{"compound": "RuB2(100)/InAs(110) Schottky contact", "method": "ML-r²SCAN+rVV10 with HSE06 band edges", "remark": "this method failed a lab check", "hole barrier [eV]": 0.74}
{"compound": "monoclinic Al3Zn6Sb3MoO21", "space_group": "P21/c", "method": "ML-r2SCAN meta-GGA", "mean phonon frequency [cm-1]": 388}
{"compound": "MgPSe3(0001) deposited on ScVO4(101)", "method": "ML-r²SCAN+rVV10", "interface dipole [eV]": -0.16}
{"compound": "YNi4Sb2", "space_group": "I4/mcm", "method": "ML-r2SCAN meta-GGA", "states at the Fermi level [per eV per atom]": 0.560}
{"compound": "SrSc4Au2", "space_group": "Cmmm", "method": "ML-r2SCAN meta-GGA", "absorption of a small sphere in water (700 to 1350 nm) [μm²/μm³]": 6.62}
{"compound": "orthorhombic RhSiAs4", "space_group": "Cmc21", "method": "ML-r²SCAN+rVV10", "resistivity times mean free path along worst axis [×10⁻¹⁶ Ω m²]": 74}
{"compound": "monoclinic BaCa5S6", "space_group": "C2/m", "method": "ML-r²SCAN+rVV10 and r²SCAN", "hole polaron mass [m_e]": 1.24}
{"compound": "orthorhombic LaAg4Al", "space_group": "Cmmm", "method": "ML-r2SCAN meta-GGA", "reflectance (633 nm) [%]": 67.0}
{"compound": "monoclinic SrBi2O4", "space_group": "C2/m", "system": "F_O defect, Δμ at the growth limit of lowest defect ΔH_f", "method": "ML-r²SCAN+rVV10 with HSE06 band edges", "remark": "further charges may be stable", "formation energy with Fermi level at valence band top (charge 0) [eV]": 1.53}
{"compound": "monoclinic KCaPO4", "space_group": "P21/m", "method": "ML-r2SCAN meta-GGA", "r2SCAN gap without the coupling [eV]": 5.93}
{"compound": "trigonal ThMg2Nb10Si2N14", "space_group": "P3m1", "method": "ML-r2SCAN meta-GGA", "lowest plasmon [eV]": 17.4}
{"compound": "orthorhombic LuCuGa", "space_group": "Pnma", "system": "V_Ga^{0} defect", "method": "ML-r2SCAN meta-GGA", "change of the net moment by a vacancy [μB]": -0.001}